Estimated by a model fitted to DFT

ML-predicted HSE06 gives migration of interstitial ruthenium in AlAs (space group F-43m) (zinc-blende, charge 0) a kinetic barrier to long-range diffusion of 1.11 eV.
estimated r2SCAN gives Sb_int, q = +3 in wurtzite AlN a migration barrier of 1.99 eV.
estimated r2SCAN predicts that the In_Si-V_Si pair with charge -1 in SiC (3C) has an energy barrier for diffusion (excluding formation) of 4.72 eV.
estimated HSE06 gives Ta atom at an interstitial site in the 0 charge state in germanium a long-range migration barrier of 1.81 eV.